cubic PbS(100) covered by cubic CaTe(100)
functional: ML-r2SCAN+rVV10 with HSE06 band edges
valence band step from the substrate to the film: -0.19 eV

monoclinic HfZrO4(001) [ferroelectric hafnia (100)] covered by monoclinic Nb2O5(001)
functional: ML-r2SCAN+rVV10 with HSE06 band edges
valence band step from the substrate to the film: -0.02 eV

cubic CdTe(110) covered by rhombohedral InF3(01-12)
functional: ML-r2SCAN+rVV10 with HSE06 band edges
valence band step from the substrate to the film: -5.02 eV

cubic SnTe(100) covered by cubic Rb2S(111)
functional: ML-r2SCAN+rVV10 with HSE06 band edges
valence band step from the substrate to the film: -0.85 eV

paraelectric BaAl2O4(0001) covered by cubic RbH(110)
functional: ML-r2SCAN+rVV10 with HSE06 band edges
valence band step from the substrate to the film: 1.99 eV

F-43m AlP(110) on C2/c BiVO4(110)
functional: ML-r2SCAN+rVV10 with HSE06 band edges
valence band step from the substrate to the film: 1.67 eV

rhombohedral Cs2O(0001) covered by orthorhombic GeAsSe(001)
functional: ML-r2SCAN+rVV10 with HSE06 band edges
valence band step from the substrate to the film: -1.24 eV

rhombohedral NdAlO3(11-20) covered by tetragonal Bi2O2Te(103)
functional: ML-r2SCAN+rVV10 with HSE06 band edges
remark: 4f levels left out
valence band step from the substrate to the film: 2.72 eV

tetragonal AlInP2(112) [zincblende (110)] covered by orthorhombic SrCaSi(100)
functional: ML-r2SCAN+rVV10 with HSE06 band edges
valence band step from the substrate to the film: 0.91 eV

cubic ZnS(110) covered by trigonal La2O3(01-11)
functional: ML-r2SCAN+rVV10 with HSE06 band edges
valence band step from the substrate to the film: -1.04 eV

rhombohedral Al2O3(0001) covered by rhombohedral GeTe(11-20)
functional: ML-r2SCAN+rVV10 with HSE06 band edges
valence band step from the substrate to the film: 3.11 eV

fluorite CaF2(111) covered by h-YInO3(11-20)
functional: ML-r2SCAN+rVV10 with HSE06 band edges
valence band step from the substrate to the film: 2.95 eV

tetragonal CuGaS2(110) covered by cubic CaS(100)
functional: ML-r2SCAN+rVV10 with HSE06 band edges
valence band step from the substrate to the film: -0.99 eV

tetragonal MnF2(100) covered by tetragonal BaCu2O2(001)
functional: ML-r2SCAN+rVV10 with HSE06 band edges
valence band step from the substrate to the film: 1.70 eV

rock-salt LiF(100) covered by spinel ZnCr2O4(100)
functional: ML-r2SCAN+rVV10 with HSE06 band edges
valence band step from the substrate to the film: 2.12 eV

double perovskite Ca3WO6(001) covered by rhombohedral RbLuSe2(11-20)
functional: ML-r2SCAN+rVV10 with HSE06 band edges
valence band step from the substrate to the film: 2.54 eV